ML-r2SCAN+U+rVV10 gives MoNa2OCl5 (space group Pnma, orthorhombic) a hole effective mass along the c axis of 14.3 m_0. ML-r2SCAN+rVV10 gives ordered Ca0.5Sr0.5S (space group P4/nmm, tetragonal) a hole effective mass along the c axis of 1.60 m_0.